Machine-learning estimates for known or invented materials (not first-principles results).

monoclinic SnBa<sub>9</sub>SeO<sub>13</sub> (space group #8) by ML-r²SCAN → electron effective mass 1.66 m_0
MgCuInS3 (space group P21/m) by ML-r²SCAN → electron effective mass 0.32 m_0
monoclinic CuFrF<sub>6</sub> (space group #12) by ML-r²SCAN → electron effective mass 5.7 m_0
orthorhombic SbTeBr (space group #62) by ML-r2SCAN+rVV10 → electron effective mass 0.31 m_0
La3GdMgCd3P4Se4 (space group P3m1) by ML-r2SCAN+rVV10 → electron effective mass 0.82 m_0
monoclinic CH<sub>4</sub>KO<sub>7</sub>P<sub>2</sub>Sm (space group #14) by ML-r2SCAN+rVV10 → electron effective mass 0.73 m_0
trigonal MoTl<sub>2</sub>F<sub>6</sub> (space group #164) by ML-r2SCAN+U → electron effective mass 20.4 m_0
tetragonal TlRbTe<sub>2</sub> (space group #140) by ML-r2SCAN+rVV10 → electron effective mass 0.30 m_0
triclinic Sn<sub>2</sub>Ca<sub>6</sub>NF (space group #2) by ML-r2SCAN+rVV10 → electron effective mass 0.176 m_0
Fe3Co2Ag2F17 (space group C2) by ML-r2SCAN+U → electron effective mass 19.6 m_0
InGaWO6 (space group P-31c) by ML-r²SCAN → electron effective mass 0.82 m_0
tetragonal IrSc<sub>6</sub>Br<sub>10</sub> (space group #136) by ML-r2SCAN+rVV10 → electron effective mass 8.5 m_0
monoclinic CuPbTlSiO<sub>4</sub> (space group #7) by ML-HSE06 with spin-orbit coupling where it matters → electron effective mass 0.72 m_0
orthorhombic ordered Ba<sub>0.375</sub>Ca<sub>0.625</sub>Te (space group #63) by ML-r2SCAN+rVV10 → electron effective mass 0.42 m_0
orthorhombic SnGa<sub>2</sub>ZnO<sub>6</sub> (space group #57) by ML-r2SCAN, without spin-orbit coupling, over all directions → electron effective mass 0.258 m_0
rhombohedral GdGeSbH<sub>2</sub>Se<sub>3</sub> (space group #148) by ML-r2SCAN+rVV10 → electron effective mass 0.60 m_0
InYO3 (space group R-3), carriers: electrons by ML-HSE06 with spin-orbit coupling where it matters, over all directions → electron effective mass 0.38 m_0
monoclinic C<sub>14</sub>H<sub>17</sub>NO<sub>3</sub>S (space group #4) by ML-r2SCAN+rVV10 → electron effective mass 6.7 m_0
triclinic Mg<sub>6</sub>Li<sub>12</sub>Na<sub>4</sub>Rb<sub>2</sub>O<sub>15</sub> (space group #2) by ML-r²SCAN → electron effective mass 0.50 m_0
cubic MgIn<sub>2</sub>Se<sub>4</sub> (magnesium indium selenide) (space group #227) by ML-r2SCAN+rVV10 → electron effective mass 0.213 m_0
monoclinic ordered Cs<sub>0.5</sub>Rb<sub>1.5</sub>AgP (space group #6) by ML-r2SCAN+rVV10 → electron effective mass 0.40 m_0
monoclinic Fe<sub>8</sub>Zn<sub>3</sub>CuO<sub>16</sub> (space group #5) by ML-r2SCAN+U → electron effective mass 3.4 m_0
Ba3SiN4 (space group Pnma) by ML-r2SCAN+rVV10 → electron effective mass 1.66 m_0
C7H5NdO7Zn (space group P-3m1) by ML-r2SCAN+rVV10 → electron effective mass 3.3 m_0